Estimates, from a fitted model

Columns: ML-estimated fundamental gap [eV]; ML-estimated volume per atom [Å³]
hexagonal Na6Cd0.15Zn0.85S4 (sodium cadmium zinc sulfide) (P63mc) | 3.45, 22.1
Ca2LuNbS6 | 1.51, 21.7
Ca2V2B2OsO12 | 1.71, 11.77
Ca2CuTeO6 | 2.72, 11.79
Ga0.94Al0.06CuSe2 | 1.73, 21.8
BaY6Si3B6O24Cl2 | 6.57, 11.91
Na2SnBr5.22F0.78 | 2.84, 30.3
NiP0.12V1.88O6 | 1.80, 11.43
TeMo2O7 | 2.75, 14.11
Ga0.8Sb1.2Te0.006 | 0.61, 28.0
Rb2PdBr4 (rubidium palladium bromide) | 1.78, 37.0
LaNa3As2 (lanthanum sodium arsenide) | 1.02, 24.8
monoclinic LuP0.6As0.4S4 (P21/c) | 2.63, 22.6
ScOCl | 5.73, 17.89
RbYSe3Hg | 2.44, 29.2
Lu0.75Dy1.25Mn2O7 (Fd-3m) | 1.76, 10.99
DyCdBr5 (dysprosium cadmium bromide) | 4.19, 31.8
AlB(SbO4)2 | 3.95, 11.00
POsS0.99O0.01 | 1.40, 15.02
Na3BiO3 | 3.10, 15.90
Cs2HgBi4O8 (cesium mercury bismuth oxide) | 2.64, 20.6
CaK3As5O11 | 4.07, 17.40
KTePbO3F | 3.54, 18.65
Ag2Ti0.9Mn0.1Te3O12 | 2.64, 13.33